Calculated results with some random noise added

Compound, Symmetry, System, Method, Remark, Result
ordered Hf0.5Zr0.5O2, No. 7, "F–H defect pair (F_O–H_i), ordered mixed crystal", approximate HSE06 hybrid DFT, -, transition level (0/2-) above Ev 5.73 eV
m-hafnium(IV) oxide, -, In–Cu defect pair (In_Hf–Cu_i), approximate HSE06 hybrid DFT, the host may rearrange around In_Hf–Cu_i(-2); the host may rearrange around In_Hf–Cu_i(-3); some electrons of In_Hf–Cu_i(-3) may be the host's own; a lower state of In_Hf–Cu_i(-3) may be missing, triple acceptor level (2-/3-) above Ev 5.28 eV